Estimates, from a fitted model

Columns: ML-estimated energy gap [eV]; ML-estimated bulk modulus [GPa]; ML-estimated energy of formation [eV/atom]; ML-estimated melting temperature [kelvins]
praseodymium orthotantalate: 4.4 156 -3.52 2100
KAl5S8: 3.7 30.5 -1.43 1400
ZnSc2S2.3Se1.7: 1.7 77 -1.74 1700
NaBPO4(OH): 7.4 49.3 -2.35 950
CdSe0.03S0.97: 2.4 60 -0.78 1600
LiLa0.2Y0.8GeO4: 5.6 111 -2.84 1700
BaAg1.98Cu0.02GeSe4: 1.6 38.6 -0.81 1100
ZrSn2S6: 1.8 34.1 -0.95 1200
ZnS0.92Te0.08: 3.3 76 -1.01 1800
CsZn2BBr2O3: 6.0 25.7 -1.98 1000
NiW2O7: 3.1 119 -2.01 1600
NaLa2TaS6: 1.6 52 -1.85 1500
Ba2As0.88Bi1.12Se5: 1.1 37.7 -1.17 1200
Hg0.94Cd0.06BrCl: 3.4 15.2 -0.72 520
Ba0.95Ca0.05ZrGe3O9: 5.2 99 -2.59 1800
B2Se0.6S2.4: 2.9 14.8 -0.45 660